the a-Al$_2$O$_3$/largely disordered Ni$_3$Sr interface was studied in ML-DFT (r2SCAN) (remark: a learned potential made the glass; this method failed a lab check), where its effective work function of the metal on the dielectric equals 3.40 eV.
La$_2$Nb$_{12}$Sn$_{12}$BPd$_3$ in P4mm was studied in ML-DFT (r2SCAN), where its bulk elastic modulus equals 125 GPa.